A fitted model's guesses for materials that may not exist (not calculations)

| compound | space group | theory | result |
|---|---|---|---|
| Sb2O2(SO3) | C2/c | ML-r2SCAN | electronic dielectric constant 4.0 |
| In2TiO3 | Pnma | ML-HSE06 | electronic dielectric constant 6.7 |
| Ag2ScSbO5 | P21/c | ML-r2SCAN | electronic dielectric constant 4.8 |
| InBO2 | R-3c | ML-HSE06 | electronic dielectric constant 4.3 |
| Zn3AlAs3 | C2/m | ML-r2SCAN | ε∞ (r2SCAN) 13 |
| ThVBi4O11 | P42/mnm | ML-HSE06, on the structure from r2SCAN+U | optical dielectric constant ε∞ calculated with HSE06 6.1 |
| Ni2CoMoO6 | Cc | ML-HSE06 | electronic dielectric constant 5.4 |
| Ta2InBi7Sb6O32 | P212121 | ML-HSE06 | electronic dielectric constant 4.7 |